We study NiIr (Pm-3m), whose ML-estimated Poisson's ratio ν is 0.30.